ML-r2SCAN meta-GGA predicts that the Yb5Ge3 (001) surface in I4/mcm, tetragonal has a surface energy per unit area of 1.07 J m⁻².
ML-r2SCAN meta-GGA predicts that Ca3Ag2Zn2 in Immm, orthorhombic has an enthalpy of formation of -0.26 eV/atom.
ML-r2SCAN meta-GGA predicts that the BrH4BeAlO4 (110) surface in Pna2_1, orthorhombic (from the bulk band edges) has a VBM depth below vacuum of 7.55 eV.
ML-r2SCAN with HSE06 band edges gives a N-for-S substitution in sodium sulfide in Fm-3m, cubic (defect formation energy minimized over growth conditions) (remark: further charges may be stable) an energy of defect formation with the Fermi level at the gap centre of 2.39 eV.
ML-HSE06 hybrid DFT gives antisite Sn on the Cu sublattice in stannite-type Cu2HgSnTe4 (remark: further charges may be stable) a (+/0) level relative to the valence band maximum of 0.39 eV.
ML-r2SCAN meta-GGA predicts that CsAlAs2O7 in P-1, triclinic has a G of 37.6 GPa.
ML-r2SCAN+rVV10 predicts that YAgZnTe3 in P2_1/m, monoclinic has a G of 16.8 GPa.
ML-r2SCAN meta-GGA predicts that a neutral Au vacancy in ThAu2 in P6/mmm (Au-rich) has an E_f of 1.68 eV.
ML-r2SCAN+rVV10 gives a neutral Ag vacancy in Ag2SnTeS2 in Imm2 (Ag-rich) an E_f of 0.56 eV.
ML-r2SCAN+rVV10 predicts that amorphous Ga0.73In0.18Si0.09O1.55 (remark: a learned potential made the glass) has an elastic modulus of 110 GPa.
ML-r2SCAN+rVV10 predicts that amorphous AlBOx (Al:B = 81:19) (remark: a learned potential made the glass) has an elastic modulus of 143 GPa.
ML-r2SCAN+rVV10 predicts that the (20-21) surface of LiZn5 in P6/mmm has a workfunction of 4.15 eV.
ML-r2SCAN with HSE06's shift predicts that amorphous zirconium hafnium lanthanum oxynitride (Zr0.45Hf0.28La0.27O1.573N0.194) (remark: a learned potential made the glass; this method failed a lab check) has an estimated Tauc gap of 4.02 eV.
ML-r2SCAN meta-GGA gives the La3Nd3Se2O7 (001) surface in P2/m, monoclinic a surface energy per unit area of 0.76 J m⁻².
ML-r2SCAN+D4 predicts that the PtS5 (010) surface in Cmcm, orthorhombic has a workfunction of 5.16 eV.
ML-r2SCAN+U predicts that Ca6Se3SO14 in R3, rhombohedral has a G of 27.4 GPa.